Values estimated by a neural network for real and hypothetical materials (not simulated directly)

Ag1 Ga1 Se1 Te1 in I212121, interstitial hydrogen atom / an ML model of the study of a defect (r2SCAN+rVV10, against HSE06's band edges) (remark: further charges may be stable) / ΔE_f of the defect at midgap under optimal growth conditions for its formation 1.6 eV
Na1 Nd1 O12 Pb2 Ti4 in I-4c2, substitutional aluminum on the titanium site, optimal growth conditions for forming the defect / ML-r2SCAN with HSE06 band edges (remark: further charges may be stable) / formation energy ΔE_f with the Fermi level at the center of the bandgap -0.1 eV
Be4 Po1 Te3 in P-43m, interstitial hydrogen atom / an ML model of the study of a defect (r2SCAN+rVV10, against HSE06's band edges) (remark: further charges may be stable) / ΔE_f of the defect at midgap under optimal growth conditions for its formation 1.6 eV
Cu1 Li1 O1 in I4/mmm, substitutional nickel on the copper site, optimal growth conditions for forming the defect / ML-r2SCAN with HSE06 band edges (remark: further charges may be stable) / formation energy ΔE_f with the Fermi level at the center of the bandgap 1.1 eV
Al2 As3 Ga1 in Cc, arsenic vacancy defect, optimal growth conditions for forming the defect / ML-r2SCAN with HSE06 band edges (remark: further charges may be stable) / formation energy ΔE_f with the Fermi level at the center of the bandgap 3.1 eV
andalusite (Al2SiO5), substitutional nickel on the silicon site, optimal growth conditions for forming the defect / ML-r2SCAN with HSE06 band edges (remark: further charges may be stable) / formation energy ΔE_f with the Fermi level at the center of the bandgap 1.8 eV
Ca3 Cd1 Mg1 O5 in P3m1, substitutional fluorine on the oxygen site, optimal growth conditions for forming the defect / ML-r2SCAN with HSE06 band edges (remark: further charges may be stable) / formation energy ΔE_f with the Fermi level at the center of the bandgap -0.1 eV
As4 Be2 Si1 Sn1 in I-4, substitutional nickel on the tin site, optimal growth conditions for forming the defect / ML-r2SCAN with HSE06 band edges (remark: further charges may be stable) / formation energy ΔE_f with the Fermi level at the center of the bandgap 1.6 eV
Ca2 P2 Sr1 in P-3m1, substitutional lithium on the calcium site, optimal growth conditions for forming the defect / ML-r2SCAN+rVV10 with HSE06 band edges (remark: further charges may be stable) / formation energy ΔE_f with the Fermi level at the center of the bandgap 0.7 eV
In1 N5 Zr3 in Pbam, substitutional oxygen on the nitrogen site, optimal growth conditions for forming the defect / ML-r2SCAN with HSE06 band edges (remark: further charges may be stable) / formation energy ΔE_f with the Fermi level at the center of the bandgap -0.4 eV
Mg2CdSe3 in C2, Mg vacancy, in the growth that favours it most / ML-r2SCAN+rVV10 with HSE06 band edges (remark: further charges may be stable) / formation energy ΔE_f with the Fermi level at the center of the bandgap 1.8 eV
O9 Sr3 W2 in C2/c, substitutional iron on the tungsten site, optimal growth conditions for forming the defect / ML-r2SCAN with HSE06 band edges (remark: further charges may be stable) / formation energy ΔE_f with the Fermi level at the center of the bandgap 1.2 eV
Ca1 Mg3 O12 Sr2 Ti3 in P21, calcium self-interstitial, optimal growth conditions for forming the defect / ML-r2SCAN with HSE06 band edges (remark: further charges may be stable) / formation energy ΔE_f with the Fermi level at the center of the bandgap 1.4 eV
Cs2 Cu3 Ga1 S4 in Ibam, substitutional fluorine on the sulfur site, optimal growth conditions for forming the defect / ML-r2SCAN with HSE06 band edges (remark: further charges may be stable) / formation energy ΔE_f with the Fermi level at the center of the bandgap 2.0 eV
Ca4 O19 P6 in P-1, substitutional arsenic on the oxygen site, optimal growth conditions for forming the defect / ML-r2SCAN with HSE06 band edges (remark: further charges may be stable) / formation energy ΔE_f with the Fermi level at the center of the bandgap 2.5 eV
Mg1 O6 Pt1 Sr3 in R-3c, substitutional nitrogen on the oxygen site, optimal growth conditions for forming the defect / ML-r2SCAN with HSE06 band edges (remark: further charges may be stable) / formation energy ΔE_f with the Fermi level at the center of the bandgap 3.5 eV
YCuS2 in Pnma, Se on S's site, in the growth that favours it most / ML-r2SCAN with HSE06 band edges (remark: further charges may be stable) / formation energy ΔE_f with the Fermi level at the center of the bandgap 0.3 eV
La1 Pd1 Sb1 in F-43m, substitutional aluminum on the antimony site, optimal growth conditions for forming the defect / ML-r2SCAN with HSE06 band edges (remark: further charges may be stable) / formation energy ΔE_f with the Fermi level at the center of the bandgap 1.6 eV
Be1 Bi2 Cs4 in R-3m, bismuth self-interstitial, optimal growth conditions for forming the defect / ML-r2SCAN+rVV10 with HSE06 band edges (remark: further charges may be stable) / formation energy ΔE_f with the Fermi level at the center of the bandgap 1.1 eV
BPO4 in I-4, Ru on B's site, in the growth that favours it most / ML-r2SCAN with HSE06 band edges (remark: further charges may be stable) / formation energy ΔE_f with the Fermi level at the center of the bandgap 2.9 eV
Ag2 S2 Sn1 Te1 in Imm2, substitutional strontium on the silver site, optimal growth conditions for forming the defect / ML-r2SCAN+rVV10 with HSE06 band edges (remark: further charges may be stable) / formation energy ΔE_f with the Fermi level at the center of the bandgap 1.0 eV
Mg3HgS4 in P-43m, Ni on Mg's site / an ML model of the study of a defect (r2SCAN, against HSE06's band edges) (remark: further charges may be stable) / ΔE_f of the defect at midgap under optimal growth conditions for its formation 0.6 eV
Bi2 Cs1 In1 Sb2 in Pnma, interstitial hydrogen atom, optimal growth conditions for forming the defect / ML-r2SCAN with HSE06 band edges (remark: further charges may be stable) / formation energy ΔE_f with the Fermi level at the center of the bandgap 1.3 eV
MgTiO3 in R-3, F on O's site, in the growth that favours it most / ML-r2SCAN with HSE06 band edges (remark: further charges may be stable) / formation energy ΔE_f with the Fermi level at the center of the bandgap -1.0 eV
In1 Li1 Se4 Zn2 in I-42m, interstitial hydrogen atom, optimal growth conditions for forming the defect / ML-r2SCAN with HSE06 band edges (remark: further charges may be stable) / formation energy ΔE_f with the Fermi level at the center of the bandgap 1.6 eV
Ag2 O1 Pb1 S2 in Cmc21, silver vacancy defect, optimal growth conditions for forming the defect / ML-r2SCAN+rVV10 with HSE06 band edges (remark: further charges may be stable) / formation energy ΔE_f with the Fermi level at the center of the bandgap 0.6 eV
YSc3Se6 in P21/m, In on Y's site, in the growth that favours it most / ML-r2SCAN with HSE06 band edges (remark: further charges may be stable) / formation energy ΔE_f with the Fermi level at the center of the bandgap 0.6 eV
Na6 P4 Pb3 S16 in R3m, substitutional bismuth on the lead site / an ML model of the study of a defect (r2SCAN, against HSE06's band edges) (remark: further charges may be stable) / ΔE_f of the defect at midgap under optimal growth conditions for its formation 0.4 eV
Rh2O3(II)-type Al2O3, substitutional cadmium on the aluminum site, optimal growth conditions for forming the defect / ML-r2SCAN with HSE06 band edges (remark: further charges may be stable) / formation energy ΔE_f with the Fermi level at the center of the bandgap 2.6 eV
Se1 Zn1 in P63mc, substitutional lithium on the zinc site / an ML model of the study of a defect (r2SCAN, against HSE06's band edges, with one trapped carrier's self-interaction removed) (remark: further charges may be stable) / ΔE_f of the defect at midgap under optimal growth conditions for its formation -0.1 eV
Bi2 O7 Si2 in C2/m, substitutional vanadium on the bismuth site, optimal growth conditions for forming the defect / ML-r2SCAN with HSE06 band edges (remark: further charges may be stable) / formation energy ΔE_f with the Fermi level at the center of the bandgap 0.7 eV
B1 Gd1 O2 Te1 in Cmc21, tellurium-on-oxygen antisite, optimal growth conditions for forming the defect / ML-r2SCAN with HSE06 band edges (remark: further charges may be stable) / formation energy ΔE_f with the Fermi level at the center of the bandgap 2.3 eV